# Surrogate-model predictions for known or invented materials

compound & space group & case & functional & ionization energy [eV] \\
\hline
(110) In3Tl2LiSeF13 surface & I-4 & - & ML-r²SCAN & 6.61 \\
(10-4) Ca2P2O7·H2O surface & P21/c & - & ML-r²SCAN+rVV10 & 6.95 \\
(10-1) GaTlAs2Se3 surface & P21 & - & ML-r²SCAN & 5.27 \\
(20-1) titanium dioxide surface & C2/m & - & ML-r²SCAN & 7.58 \\
(10-1) BiSrKTeO6 surface & P21 & - & ML-r²SCAN & 4.90 \\
Lu3CuO5 & Pm & (101) surface & ML-r²SCAN & 4.70 \\
(010) ruthenium diselenide surface & Pbca & - & ML-r²SCAN & 5.05 \\
(110) germanium tetrafluoride surface & I-43m & - & ML-r²SCAN+D4 & 10.27 \\
(11-20) MgCaPH surface & P3m1 & - & ML-r²SCAN & 4.60 \\
(100) RuZrO4 surface & Pca21 & - & ML-r²SCAN & 5.54 \\
(110) ordered AlAs0.5P0.5 surface & I-42d & - & ML-r²SCAN & 5.81 \\
Sn3TeO6 & P63 & (10-10) surface & ML-r²SCAN+rVV10 & 5.57 \\
(11-1) yttrium oxyorthogermanate surface & P2/m & - & ML-r²SCAN & 6.56 \\
(001) tantalum trisulfide surface & P-1 & - & ML-r²SCAN+rVV10 & 5.28 \\
(011) Nb8SnO21 surface & P2/c & - & ML-r²SCAN & 6.59 \\
(111) zirconium nitride fluoride surface & P21/c & - & ML-r²SCAN+rVV10 & 5.74 \\
Hg4Zn3BeSe8 & P-4 & (101) surface & ML-r²SCAN+rVV10 & 5.76 \\
(210) lithium orthoniobate surface & Pmn21 & - & ML-r²SCAN & 6.80 \\
(010) ScRbCs2F6 surface & Fmmm & - & ML-r²SCAN & 7.01 \\
Cs6Rb2LaYTe4S3 & P-1 & (010) surface & ML-r²SCAN+rVV10 & 3.25 \\
Cs2MgHfS4 & Fddd & (100) surface & ML-r²SCAN+rVV10 & 5.13 \\
(001) Ga5Sc3O12 surface & P-1 & - & ML-r²SCAN & 6.95 \\
SnGeSe2 & Pmn21 & (120) surface & ML-r²SCAN+rVV10 & 4.88 \\
Mg8SiGe3 & P2 & (120) surface & ML-r²SCAN & 3.51 \\